Ni10SrP6 (space group Cmce, orthorhombic); ML-DFT-r2SCAN; interband ε2 (1.25 eV) 28.9
Sr15Mg6Sn27Ir7 (space group Cm); ML-DFT-r2SCAN; interband ε2 (1.25 eV) 22.0
AgRh2Zr2 (space group P4/mbm, tetragonal); ML-DFT-r2SCAN; interband ε2 (1.25 eV) 27.7
CoZrLa4 (space group F-43m, cubic); ML-DFT-r2SCAN; interband ε2 (1.25 eV) 46.4
Zn2PdRhY (space group P4/nmm, tetragonal); ML-DFT-r2SCAN; interband ε2 (1.25 eV) 31.5
AlZn12Ru2Pt (space group Fm-3m); ML-DFT-r2SCAN; interband ε2 (1.25 eV) 25.3
Sc3PdCu2Al3 (space group P-62m); ML-DFT-r2SCAN; interband ε2 (1.25 eV) 25.0
In2ZnPdRh2Zr3 (space group Amm2, orthorhombic); ML-DFT-r2SCAN; interband ε2 (1.25 eV) 22.3
La2RuAgC (space group P4/mmm); ML-DFT-r2SCAN; interband ε2 (1.25 eV) 21.6
AgNi6Rh (space group P-6m2, hexagonal); ML-DFT-r2SCAN; interband ε2 (1.25 eV) 39.6
Sr8Zn4Ga2CuPt4 (space group R3m); ML-DFT-r2SCAN; interband ε2 (1.25 eV) 22.2
GaInAg (space group F-43m, cubic); ML-DFT-r2SCAN; interband ε2 (1.25 eV) 27.4
TiIr3Ga2 (space group P4/mmm); ML-DFT-r2SCAN; interband ε2 (1.25 eV) 16.5
Al3Co8Si4Mo (space group P4/mmm, tetragonal); ML-DFT-r2SCAN; interband ε2 (1.25 eV) 16.5
Ni2HfY2 (space group P4/mbm, tetragonal); ML-DFT-r2SCAN; interband ε2 (1.25 eV) 31.3
Pd5AgAl4 (space group P4/mmm, tetragonal); ML-DFT-r2SCAN; interband ε2 (1.25 eV) 7.9